Predictions of a model fitted to DFT for materials that may not exist (not first-principles results):

We ran ML-r2SCAN+rVV10 on Ag₉Sb₃Te₄Se₂S₆ in P1̄ and found that its cohesive energy with spin-orbit coupling is 2.96 eV/atom.

We ran ML-r²SCAN on Zr₂Al₉CuRh₁₀ in P4/mmm and found that its cohesive energy with spin-orbit coupling is 5.59 eV/atom.

We ran ML-r²SCAN on La₂PdSn₆ in P2/m and found that its cohesive energy with spin-orbit coupling is 3.97 eV/atom.

We ran ML-r²SCAN on Ca₃Au₂Al₉ in Immm and found that its cohesive energy with spin-orbit coupling is 3.68 eV/atom.